Surrogate-model predictions

Formula; Method; Remark; Result
Imma BaAg2(011) on Pnma SnSe(100); estimated r2SCAN+rVV10; this method failed a lab check: work of separation; work per unit area to separate the interface into two free surfaces 0.87 J/m2
anti-K2NiF4-type Ca4Bi2O(001)/cubic ZrOS(110) interface; estimated r2SCAN+rVV10; -; work per unit area to separate the interface into two free surfaces 0.72 J/m2
hexagonal CrSb(10-10)/rhombohedral RbSmSe2(10-11) interface; estimated r2SCAN+rVV10; this method failed a lab check: work of separation; work per unit area to separate the interface into two free surfaces 0.47 J/m2
rhombohedral Ni3C(11-23)/cubic TbHg(110) interface; estimated r2SCAN+rVV10; -; work per unit area to separate the interface into two free surfaces 3.39 J/m2
L12 Ni3Si(111)/SiO2(101) [P4_12_12] interface; estimated r2SCAN+rVV10; this method failed a lab check: work of separation; work per unit area to separate the interface into two free surfaces 2.22 J/m2
tetragonal CuGaS2(110)/rhombohedral Al2O3(0001) interface; estimated r2SCAN+rVV10; -; work per unit area to separate the interface into two free surfaces 0.5 J/m2
Ru(0001)–Ti-terminated Ti2SC(0001) interface; estimated r2SCAN+rVV10; this method has passed no lab check, and failed one on pairs that react; reversible work per unit area to separate the interface into two free surfaces 5.33 J/m2
I4/mmm ZrH2(101) on P21/c As2S3(010); estimated r2SCAN+rVV10; this method failed a lab check: work of separation; work per unit area to separate the interface into two free surfaces 1.07 J/m2
Fm-3m ZrB12(110) on Fm-3m Au(110); estimated r2SCAN+rVV10; -; work per unit area to separate the interface into two free surfaces 3.15 J/m2
D03-ordered Fe3Al(100)/orthorhombic CsPbBr3(010) interface; estimated r2SCAN+rVV10; this method failed a lab check: work of separation; work per unit area to separate the interface into two free surfaces 1.12 J/m2
CaFe2O4-type SrY2O4(001)/cubic AlAs(110) interface; estimated r2SCAN+rVV10; -; work per unit area to separate the interface into two free surfaces 1.07 J/m2
hexagonal Ru(0001)/full-Heusler Co2MnGe(110) interface; estimated r2SCAN+rVV10; -; work per unit area to separate the interface into two free surfaces 4.8 J/m2
cubic PtAl(110)/monoclinic NbAs2(20-1) interface; estimated r2SCAN+rVV10; -; work per unit area to separate the interface into two free surfaces 2.39 J/m2
cubic NbO(100)/cubic SrZrO3(100) interface; estimated r2SCAN+rVV10; this method failed a lab check: work of separation; work per unit area to separate the interface into two free surfaces 3.12 J/m2
L12 TmIn3(110)/face-centered cubic Pt(100) interface; estimated r2SCAN+rVV10; -; work per unit area to separate the interface into two free surfaces 4.11 J/m2
cubic BaTe(100)/monoclinic TaON(100) interface; estimated r2SCAN+rVV10; -; work per unit area to separate the interface into two free surfaces 1.02 J/m2
Ta(110)–ZnGa2O4(001) interface; estimated r2SCAN+rVV10; this method failed a lab check: a work of adhesion's change between two substrates; reversible work per unit area to separate the interface into two free surfaces 2.06 J/m2
tetragonal CuAu(001)/tetragonal Pt2Si(101) interface; estimated r2SCAN+rVV10; -; work per unit area to separate the interface into two free surfaces 3.17 J/m2
P63/mmc NiSb(0001) on Pm-3m NbRh3(110); estimated r2SCAN+rVV10; -; work per unit area to separate the interface into two free surfaces 4.17 J/m2
orthorhombic perovskite NdScO3(001)/cubic Li2S(110) interface; estimated r2SCAN+rVV10; -; work per unit area to separate the interface into two free surfaces 1.27 J/m2
hexagonal Mg(10-10)/tetragonal Ni3P(110) interface; estimated r2SCAN+rVV10; -; work per unit area to separate the interface into two free surfaces 2.28 J/m2
hexagonal Hf5Al3N(0001)/hexagonal YSi2(11-20) interface; estimated r2SCAN+rVV10; -; work per unit area to separate the interface into two free surfaces 3.09 J/m2
TiAl3-type NbGa3(001)/orthorhombic Zr2Se(100) interface; estimated r2SCAN+rVV10; -; work per unit area to separate the interface into two free surfaces 2.25 J/m2
cubic HoTe(100)/orthorhombic AlO2H(100) interface; estimated r2SCAN+rVV10; this method failed a lab check: work of separation; work per unit area to separate the interface into two free surfaces 0.69 J/m2